Surrogate-model predictions:

At the ML-r2SCAN level, fergusonite dysprosium orthoniobate shows an effective mass (holes) of 2.14 m0.
According to ML-r2SCAN, Mg3ZrO5 (space group Pmma) has an effective mass (holes) of 1.90 m0.
According to ML-r2SCAN+rVV10, NH$_4$TlBr$_3$ (space group P1) has an effective mass (holes) of 1.03 m0.
According to ML-r2SCAN+U, Al$_3$Mn$_3$Na$_2$O$_{12}$ (space group Cc) has an effective mass (holes) of 10.0 m0.
According to ML-r2SCAN+rVV10, ordered Rb$_2$Te$_{0.8}$S$_{0.2}$ (space group I4/m) has an effective mass (holes) of 8.5 m0.
According to ML-r2SCAN+rVV10, GaTa$_3$ZrBr$_{20}$ (space group P$\bar{1}$) has an effective mass (holes) of 5.5 m0.
According to ML-r2SCAN+U, ZnHg$_2$CuF$_8$ (space group P$\bar{1}$) has an effective mass (holes) of 9.1 m0.
According to ML-r2SCAN+rVV10, SnHgK$_2$F$_6$ (space group R3) has an effective mass (holes) of 1.88 m0.